Surrogate-model predictions

With ML-estimated HSE06, we obtain for a strontium–manganese defect pair (Sr$_{Ga}$–Mn$_{i}$) in monoclinic Ga$_2$O$_3$ a binding energy (positive if they attract) (Sr_Ga(-1) + Mn_i(+1) → Sr_Ga–Mn_i(0)) of 0.6 eV. Calculations on a manganese–nitrogen defect pair (Mn$_{Hf}$–N$_{i}$) in hafnon (HfO$_4$Si) with ML-HSE06 (remark: shallow levels aren't counted) yield a transition level above valence band (-2/-3) of 4.92 eV. With estimated HSE06, we obtain for a sodium–sodium defect pair (Na$_{Zr}$–Na$_{i}$) in monoclinic O$_2$Zr (remark: shallow levels aren't counted) a transition level above valence band (0/-2) of 1.41 eV. Calculations on a bromine–scandium defect pair (Br$_{O}$–Sc$_{Hf}$) in monoclinic HfO$_2$ with ML-predicted HSE06 yield a binding energy (positive if they attract) (Br_O(+3) + Sc_Hf(-1) → Br_O–Sc_Hf(+2)) of 1.41 eV. Calculations on an arsenic–boron defect pair (As$_{O}$–B$_{La}$) in A-type La$_2$O$_3$ with ML-predicted HSE06 yield a binding energy (positive if they attract) (Fermi level at the conduction band's bottom) of 1.22 eV. With surrogate r²SCAN, we obtain for Sb migration by the interstitial mechanism in Si3N4 in P63/m (β-phase, charge +1) a migration barrier of 0.1 eV. With estimated HSE06, we obtain for a sulfur–tungsten defect pair (S$_{Si}$–W$_{Si}$) in 3C-CSi (remark: shallow levels aren't counted) a transition level below conduction band (+4/+3) of 2.1 eV. Calculations on Ag on Si's site next to Hf on Si's site in alpha-quartz SiO2 in P3221 with ML-HSE06 (remark: shallow levels aren't counted) yield a transition level above valence band (+1/0) of 0.66 eV. Calculations on an iron–gallium defect pair (Fe$_{Al}$–Ga$_{Al}$) in α-Al$_2$O$_3$ with estimated HSE06 yield a binding energy (positive if they attract) (Fe_Al(-2) + Ga_Al(-2) → Fe_Al–Ga_Al(-4)) of -0.99 eV. Calculations on diffusion of silicon-site iron via silicon vacancies in diamond-cubic Si (q = +3) with ML-r²SCAN yield a migration barrier of 1.71 eV. With surrogate HSE06, we obtain for Mn on B's site next to Ta on B's site in h-BN in P63/mmc (remark: shallow levels aren't counted) a transition level above valence band (+1/0) of 2.94 eV. Calculations on a vacancy–lithium defect pair (V$_{As}$–Li$_{i}$) in zinc blende AsGa in F$\bar{4}$3m, no. 216 with ML-HSE06 yield a binding energy (positive if they attract) (v_As(-1) + Li_i(+1) → v_As–Li_i(0)) of 0.77 eV. With surrogate HSE06, we obtain for a silicon–strontium defect pair (Si$_{Ga}$–Sr$_{Ga}$) in wurtzite GaN in P6$_3$mc, no. 186 a binding energy (positive if they attract) (Si_Ga(+1) + Sr_Ga(-1) → Si_Ga–Sr_Ga(0)) of 0.69 eV. With ML-predicted r²SCAN, we obtain for Pt$_{i}$ migration in wurtzite BeO (q = +2) a migration barrier of 1.53 eV. Calculations on a cadmium–copper defect pair (Cd$_{Cu}$–Cu$_{i}$) in Cu$_2$O in Pn$\bar{3}$m, no. 224 with ML-estimated HSE06 yield a binding energy (positive if they attract) (Cd_Cu(+1) + Cu_i(+1) → Cd_Cu–Cu_i(+2)) of -0.38 eV. With surrogate HSE06, we obtain for Ca on Mo's site next to Ga on S's site in 2H-MoS2 in P63/mmc a binding energy (positive if they attract) (between neutral defects) of 1.37 eV. With ML-r²SCAN, we obtain for S$_{i}$ migration in bixbyite O$_3$Sc$_2$ (q = +2) a migration barrier of 1.59 eV. With ML-predicted HSE06, we obtain for a sodium–nickel defect pair (Na$_{Si}$–Ni$_{i}$) in O$_4$SiZr in I4$_1$/amd, no. 141 (remark: shallow levels aren't counted) a transition level above valence band (-1/-2) of 3.97 eV. Calculations on a lutetium–selenium defect pair (Lu$_{Sn}$–Se$_{O}$) in rutile O$_2$Sn with estimated HSE06 yield a binding energy (positive if they attract) (Lu_Sn(-1) + Se_O(+2) → Lu_Sn–Se_O(+1)) of 1.26 eV. Calculations on a hafnium–carbon defect pair (Hf$_{Zn}$–C$_{i}$) in zinc blende SZn in F$\bar{4}$3m, no. 216 with estimated HSE06 (remark: shallow levels aren't counted) yield a transition level above valence band (0/-1) of 3.3 eV. Calculations on Re$_{i}$ migration in diamond-cubic C (q = -1) with ML-HSE06 yield a migration barrier of 4.08 eV. With surrogate HSE06, we obtain for Fe on Zn's site next to Ga on Zn's site in ZnTe in F-43m a binding energy (positive if they attract) (Fermi level at the valence band's top) of 0.01 eV. Calculations on diffusion of copper-site arsenic via copper vacancies in fcc Cu with surrogate r²SCAN yield a migration barrier of 0.87 eV. Calculations on Cl$_{i}$ migration in bixbyite O$_3$Y$_2$ (q = +1) with ML-r²SCAN yield a migration barrier of 1.66 eV.